Read every value below as a machine-learned estimate of what the stated method would give, not as a calculation or measurement. Some random noise has been added.

Based on ML-predicted HSE06, the total association energy (energy released when the vacancy and all dopants come together, all species neutral) for the dopant-decorated vacancy BeZn3V in Si (Fd-3m) is estimated at 6.56 eV.
Estimated work of separation (relaxed, with the impurity staying on whichever surface gives the lower energy) for Sn(100) deposited over 2.9 atoms of H per square nanometre on Mo5Si3(101) (W5Si3 structure) (remark: this method has passed no lab check, and failed one on pairs that react) (ML-predicted r2SCAN+rVV10): 1.7 J/m2.
In the case of the W interstitial with Zn at an interstitial site as its nearest neighbour in GeO2 (P42/mnm), the neutral-state binding energy from ML-predicted HSE06 is -0.4 eV.
For an interface holding 9.4 atoms/nm² of O between Mo(110) and Pd2Si(10-11) (Fe2P structure) (remark: this method has passed no lab check, and failed one on pairs that react), ML-predicted r2SCAN+rVV10 gives the separation energy per unit area (after relaxation, impurity kept on the side that minimizes the energy) as 1.87 J/m².
The predicted binding energy (energy released when two neutral defects form a neutral pair) for the first-neighbour pair formed by a single Br atom replacing Si and substitutional Na in silicon, using ML-predicted HSE06, is 3.0 eV.
The entry for the 1NN complex of a substitutional Na atom with a substitutional Mg atom in silicon (remark: all defects neutral) records the ML-predicted HSE06 defect-pair binding energy as 2.0 eV.
Estimated relaxed adhesion energy (work per area to split the interface, minimized over which surface keeps the impurity) for Pd(001)/BaO-ended BaTiO3(001) (cubic perovskite structure) with a sheet density of 8.8e14 Cr atoms per cm² between film and substrate (remark: not checked against measurements) (ML-predicted r2SCAN): 1.39 J/m2.
Density functional theory with ML-predicted r2SCAN puts the relaxed work of separation (impurity left on the energetically preferred surface) for an interface holding an amount of N equivalent to 1.62 ML between Na(110) and TaN-ended ε-TaN-type TaN(0001) (remark: not checked against measurements) at 0.0 J/m2.
[ML-predicted r2SCAN] The relaxed work of adhesion for Au(111) on Ta-ended ε-Fe2N-type Ta2N(0001) with 7.3e14 atoms/cm² of F between them (remark: not checked against measurements) is about 1.12 J/m2.
